ML-r²SCAN predicts that the (102) facet of K₃TaV₂N₆ (space group Pbca, No. 61) has an ionization potential of 3.07 eV.
an ML model of a learned potential predicts that amorphous Ge₃₅Ga₇Si₅Te₄₇Se₆ has a mass density of 5.10 g/cm^3.
ML-r²SCAN predicts that the (211) surface of Ti3Fe4Ge (space group Im-3m) has a vacuum work function of 3.84 eV.
ML-r²SCAN+rVV10 predicts that amorphous La43Hf35Al13Nb9 oxide (remark: a learned potential made the glass) has a formation energy per atom of -3.62 eV atom⁻¹.